Surrogate-model predictions

Task: estimate the ML-predicted HSE06 result for a single Ga atom replacing O paired with Be at an interstitial site at nearest-neighbour distance in bixbyite In2O3 (Ia-3) (remark: shallow levels aren't counted).
Answer: thermodynamic +3/+1 level above the valence band 1.36 eV

Q: What does ML-estimated HSE06 give for Nb substituting for Hf in the first coordination shell of the Cr interstitial in monoclinic HfO2 (remark: shallow levels aren't counted)?
A: The ε(0/-1) referenced to the valence band edge is 4.44 eV.